Machine-learning estimates, not calculations

- film of BaAg2(011) (Imma) on RbDyO2(0001) (R-3m): ML-estimated r2SCAN+rVV10 (remark: this method failed a lab check: work of separation) work of separation 0.3 J m⁻²
- film of Ti5Si3(0001) (P63/mcm) on TaNi2(110) (I4/mmm): ML-estimated r2SCAN+rVV10 work of separation 4.3 J m⁻²
- film of TaO2(100) (P42/mnm) on Cs2PbCl6(111) (Fm-3m): ML-estimated r2SCAN+rVV10 (remark: this method failed a lab check: work of separation) work of separation 0.3 J m⁻²
- film of Hf2Te(100) (C2/m) on Cs2PtC2(11-20) (P-3m1): ML-estimated r2SCAN+rVV10 (remark: this method failed a lab check: work of separation) work of separation 1.4 J m⁻²